Estimates for ideal, clean interfaces

{"compound": "Ir(110) (Fm-3m) with a Gd2BiO2(001) (I4/mmm) overlayer", "method": "ML-r2SCAN+rVV10", "work of separation [J/m^2]": 3.89}
{"compound": "P-3m1 Ni2In3(0001) on R-3c Ga2O3(0001)", "method": "ML-r2SCAN+rVV10", "remark": "this method failed a lab check: work of separation", "work of separation [J/m^2]": 1.29}
{"compound": "Si(100) (Fd-3m) with a Ni3B(001) (Pnma) overlayer", "method": "ML-r2SCAN+rVV10", "remark": "this method failed a lab check: work of separation", "work of separation [J/m^2]": 4.22}
{"compound": "BN(110) (F-43m) with a SrZn2P2(0001) (P-3m1) overlayer", "method": "ML-r2SCAN+rVV10", "work of separation [J/m^2]": 0.76}
{"compound": "P4/nmm CaHBr(001) on P63mc ZnO(10-10)", "method": "ML-r2SCAN+rVV10", "work of separation [J/m^2]": 0.35}
{"compound": "BaPdS2(110) (Cmcm) with a BP(111)B (F-43m) overlayer", "method": "ML-r2SCAN+rVV10", "work of separation [J/m^2]": 0.66}
{"compound": "I4/mmm TiAl3(101) on Fm-3m PbS(111)", "method": "ML-r2SCAN+rVV10", "remark": "this method failed a lab check: work of separation", "work of separation [J/m^2]": 1.38}
{"compound": "Mg2Si(111) (Fm-3m) with a NbC(100) (Fm-3m) overlayer", "method": "ML-r2SCAN+rVV10", "remark": "this method failed a lab check: work of separation", "work of separation [J/m^2]": 1.05}